Crystal & Space group & Method & Splitting of the top two valence bands [eV] \\
\hline
Al4Te3Se3 & Cm & ML-r2SCAN+rVV10 & 0.338 \\
CuAlRuSe4 & I-4 & ML-r²SCAN & 0.012 \\
BaLu$_{2}$Ti$_{3}$O$_{10}$ & #63 & ML-r²SCAN & 0.003 \\
SrIn$_{2}$F$_{8}$ & #82 & ML-r²SCAN & 0.005 \\